Estimates for ideal, clean interfaces

ML-predicted r2SCAN+rVV10 gives P-6m2 LiPd(0001) on I4/mcm Ta2Si(112) an interfacial work of separation of 3.7 J m⁻².
ML-predicted r2SCAN+rVV10 predicts that Pb(001) on CaTiO3(001) (orthorhombic perovskite structure) (remark: this method failed a lab check: a work of adhesion's change between two substrates) has an interfacial work of separation of 0.4 J m⁻².